Rough figures, taken from calculations and perturbed at random.

Our approximate HSE06 + spin-orbit coupling estimate of the valence band discontinuity ΔE$_{v}$ (positive if higher in ZnSe) for ZnSe/MgS on ZnSe(001) is about 1.7 eV.
Using approximate dielectric-dependent hybrid + spin-orbit coupling, we find that the valence band discontinuity ΔE$_{v}$ (positive if higher in La$_{0.5}$Y$_{0.5}$ScO$_{3}$) for the interface of La$_{x}$Y$_{1-x}$ScO$_{3}$ (x = 0.5) with KTaO$_{3}$, strained to KTaO$_{3}$ (001) is about 0.19 eV.
Modelling the interface of In$_{0.5}$Al$_{0.25}$Ga$_{0.25}$As with InP, strained to InP (001) with approximate HSE06 + spin-orbit coupling, one finds that the valence band discontinuity ΔE$_{v}$ (positive if higher in In$_{0.5}$Al$_{0.25}$Ga$_{0.25}$As) is about 0.3 eV.
Estimated valence band discontinuity ΔE$_{v}$ (positive if higher in ZnS$_{0.125}$Te$_{0.875}$) for ZnS0.125Te0.875/CdS0.875Te0.125 on InP(001) (approximate HSE06 + spin-orbit coupling): about 1.01 eV.
When the interface of AlAs$_{1-x}$Sb$_{x}$ (x = 0.6875) with In$_{x}$Ga$_{1-x}$As (x = 0.625), strained to InP (110) is treated with approximate HSE06 + spin-orbit coupling, the valence band discontinuity ΔE$_{v}$ (positive if higher in AlAs$_{0.3125}$Sb$_{0.6875}$) is about 0.10 eV.
The valence band discontinuity ΔE$_{v}$ (positive if higher in K$_{0.5}$Ag$_{0.5}$NbO$_{3}$) that approximate dielectric-dependent hybrid + spin-orbit coupling assigns to K0.5Ag0.5NbO3/La0.5Bi0.5GaO3 on La0.5Bi0.5GaO3(001) is -0.03 eV.
Note that the approximate HSE06 + spin-orbit coupling valence band discontinuity ΔE$_{v}$ (positive if higher in Si$_{0.90625}$Sn$_{0.09375}$) for Si0.90625Sn0.09375/Si0.71875Ge0.28125 on Si(001) is 0.2 eV.
